According to ML-r2SCAN with HSE06 band edges, copper on the indium site in InCuS2 (R3m) (growth conditions most conducive to defect formation) (remark: further charges may be stable) has a defect formation energy of the 0 charge state for EF at the valence band edge of 0.81 eV.
At the ML-r2SCAN meta-GGA level, BaLaGa (Pnma) shows an intensity reflection coefficient at 550 nm of 56.0 %.
According to ML-r2SCAN meta-GGA, Ag3Ce2Ca (Im-3) has a transverse speed of sound of 1.66 km/s.
According to ML-r2SCAN meta-GGA, Ta2Te2S (P2_1/m) has a spectral width of the indefinite-permittivity range of 0.000 eV.